This document contains no calculations or measurements, only machine-learned estimates of what each named method would give. Some random noise has been added.

Note that the ML-HSE06 hybrid DFT association energy (energy released on pairing) for neutral pair from neutral constituents for Ba on Si's site next to Ba on Si's site in diamond cubic Si (Fd-3m) is about 2.36 eV.
Q: What is the ML-r2SCAN meta-GGA relaxed separation work (lower of the values for leaving the impurity on the film or on the substrate) for Nb-ended NbB<sub>2</sub>(0001) covered first with 8.0 Ti atoms per square nanometre and then with Au(111) (remark: not checked against measurements)? A: about 3.8 J/m².
Our ML-HSE06 hybrid DFT estimate of the binding energy (neutral pair relative to its separate neutral parts, positive if bound) for a vacancy on the Se sublattice and the Cu-on-Mo substitution in adjacent positions in the ML MoSe<sub>2</sub> lattice is 2.8 eV.
Q: What is the ML-r²SCAN+rVV10 relaxed separation work for Rh(111) on LiF(001) with 3.5 atoms of C per square nanometre where the two meet (remark: this method failed a lab check: a work of adhesion's change between two substrates)? A: about 0.4 J/m².
According to ML-r²SCAN+rVV10, the relaxed separation work for the Cu(111)/SrF<sub>2</sub>(110) stack with Cr at an areal density of 3.2 nm^-2 between the layers (remark: this method failed a lab check: a work of adhesion's change between two substrates) equals 1.0 J/m².
What does ML-HSE06 hybrid DFT give for the pair binding energy of a complex of the Pd-on-Mo substitution and the Au adatom at nearest-neighbour separation in ML MoSe<sub>2</sub> (remark: all defects neutral)? 1.9 eV.
The ML-HSE06 hybrid DFT prediction for the binding energy of the complex for neutral pair from neutral constituents (positive if bound) of interstitial Au next to interstitial Sc in diamond cubic Si (Fd-3m) is 1.50 eV.
According to ML-r2SCAN meta-GGA, the segregation energy per dopant atom for H at an interstitial site at the interface between La and SiGe(110) (remark: an idealized interface) equals about -1.6 eV.
Question: For diamond cubic Si (Fd-3m) containing Nb at an interstitial site attached to a vacancy with one Te on neighbouring lattice sites (remark: all defects neutral), what is the binding energy of the added interstitial in ML-HSE06 hybrid DFT? Answer: about 2.70 eV.
The ML-r2SCAN meta-GGA result for the segregation energy (energy change on moving the dopant from inside the semiconductor to its most stable interface site) of an extra Au atom between lattice sites placed at the AuCu-on-Si(100) interface (remark: an idealized interface) is -1.7 eV.
The value we adopt for the ML-HSE06 hybrid DFT neutral-interstitial binding energy of one Ni atom in an interstitial position held at a dopant-vacancy complex of composition Zn4V in diamond cubic Si (Fd-3m) is about 1.7 eV.
Using ML-r2SCAN meta-GGA, we find that the energy of segregation (dopant at the optimal interface site minus dopant in the semiconductor) for B at an interstitial site at an interface site in the Sb/Si(111) stack (remark: an idealized interface) is -2.75 eV.
ML-HSE06 hybrid DFT predicts the pairing energy (neutral defects, positive = bound) for an In–Ag defect pair (In_Si–Ag_i) in elemental silicon-I to be about 1.9 eV.
Note on a Cr–H defect pair (Cr<sub>Ca</sub>–H<sub>i</sub>) in cubic CaF<sub>2</sub>: binding energy E<sub>b</sub> for neutral pair from neutral constituents (positive means attraction) with ML-HSE06 hybrid DFT is about 1.23 eV.
The ML-HSE06 hybrid DFT number for the binding energy (positive if they attract) (between neutral defects) of a S(Ge)-F(Ge) pair in diamond-cubic germanium (Fd-3m) is 1.9 eV.
ML-HSE06 hybrid DFT puts the binding energy of the complex (neutral pair from neutral constituents, positive means attraction) for a P–Re defect pair (PTe–ReZn) in cubic zinc telluride at 2.34 eV.
